orthorhombic MnMgGe2P4 [P21212], temperature: 300 by ML-DFT-r2SCAN => average lattice thermal conductivity κL at room temperature without isotope scattering (Boltzmann transport equation, r2SCAN) 13.1 W m-1 K-1
Ba10Ca2Tb12S3O27 [P3] by ML-DFT-r2SCAN => average lattice thermal conductivity κL at room temperature without isotope scattering (Boltzmann transport equation, r2SCAN) 2.27 W m-1 K-1